bismuthyl nitrate in P2₁/m; ML-r²SCAN+rVV10; estimated E_g: 3.23 eV
amorphous Si49Y30Hf21 oxide; an ML model of a learned potential; mass density ρ_m: 4.13 g/cm³
Rh₇Y₃Ge₄ in C2/m; ML-r²SCAN; plasma frequency: 2.69 eV
indium(III) oxide(110) surface in Pccn, from the bulk band edges; ML-HSE; IP: 7.33 eV
MoLaSbO₆(100) surface in P2₁/c; ML-r²SCAN; IP: 6.89 eV
SnCdAg₂Se₄ in Pmn2₁; ML-r²SCAN; high-frequency dielectric constant ε_∞ (r2SCAN): 8.7
ML GeSe in contact with Nb(100); ML-r²SCAN+rVV10 with HSE06 band edges (remark: this method failed a lab check); E_c − E_F at the interface: 1.03 eV
ZnO(0001) contacted by Ru₂P; ML-r²SCAN; interfacial energy: 1.45 J/m2
β-Al0.5In0.25Ga1.25O3/β-AlIn0.25Ga0.75O3 on β-Al0.25In0.25Ga1.5O3(010); an ML model of a dielectric-dependent hybrid + SOC (remark: this method failed a lab check); valence band lineup (β-Al₀.₅In₀.₂₅Ga₁.₂₅O₃ measured from β-AlIn₀.₂₅Ga₀.₇₅O₃): 0.17 eV
magnesium silicon nitride in Pna2₁; ML-r²SCAN; high-frequency dielectric constant ε_∞ (r2SCAN): 4.11
ScInPd2Cl12 in P-1, (10-1) surface, from the bulk band edges; ML-r²SCAN; IP: 7.61 eV
CaAlO₄B in Ccc2, Al-on-B antisite; ML-r²SCAN with HSE06 band edges (remark: further charges may be stable); transition level ε(-/0) measured from the VBM: 6.52 eV
NbSc₂B₅ in P3m1; ML-r²SCAN; estimated E_g: 0.00 eV
stack with a mixed oxide of magnesium (75%) and thorium (25%) between amorphous SiO₂ and amorphous HfO₂; ML-r²SCAN (remark: a learned potential made the glass; this method failed a lab check; the HfO2 is largely crystalline); threshold-voltage change (ΔV_TH): -0.344 V
a-Si₀.₇Dy₀.₃O₁.₁₃N₀.₄₈ gate dielectric on ML WSe₂; ML-r²SCAN with hybrid band edges (remark: a learned potential made the glass; this method failed a lab check; 4f levels left out); ΔE_c (barrier for electrons): 1.85 eV
RbLi2Bi3Se3S3 in C2/m; ML-r²SCAN and r²SCAN+rVV10; static k value: 48.5
SnCuBaKSe₄(001) surface in P1; ML-r²SCAN; IP: 4.15 eV
YAu on F-terminated diamond(001); ML-r²SCAN; interfacial energy: -2.99 J/m2
Ga₃BiS₆(111) surface in Ia3̄; ML-r²SCAN; IP: 5.98 eV
In₀.₁₈₇₅Ga₀.₈₁₂₅As₀.₅Sb₀.₅–In₀.₂₅Ga₀.₇₅As₀.₇₅P₀.₂₅ heterointerface, strained to In₀.₆₂₅Al₀.₃₇₅As (001); ML-HSE06 + SOC (remark: this method failed a lab check); valence band lineup (In₀.₁₈₇₅Ga₀.₈₁₂₅As₀.₅Sb₀.₅ measured from In₀.₂₅Ga₀.₇₅As₀.₇₅P₀.₂₅): 0.31 eV
fcc Ag(100) on top of tetragonal TiAl₃(112); ML-r²SCAN+rVV10 (remark: this method failed a lab check); ideal work of separation: 2.37 J/m2
Na2Ge3P3 in C2/m, Al on Ge's site; ML-r²SCAN with HSE06 band edges (remark: further charges may be stable); transition level ε(-/0) measured from the VBM: 0.20 eV
Mg₀.₃₇₅Cd₀.₆₂₅S–In₀.₂₅Ga₀.₇₅As₀.₆₈₇₅P₀.₃₁₂₅ heterointerface, strained to ZnTe (001); ML-HSE06 + SOC (remark: this method failed a lab check); valence band lineup (Cd₀.₆₂₅Mg₀.₃₇₅S measured from In₀.₂₅Ga₀.₇₅As₀.₆₈₇₅P₀.₃₁₂₅): -1.59 eV
film of crystalline IrNi on a-HfSiO₄; ML-r²SCAN (remark: a learned potential made the glass); unrelaxed work of adhesion: 0.88 J/m2